Surrogate-model predictions for materials that may not exist

L10 TaIr(1 0 2) slab by ML-PBEsol => work function φ 4.61 eV
titanium magnesium nitride (Ti2MgN) [P-3m1], (01-12) face by ML-r2SCAN => work function φ 3.60 eV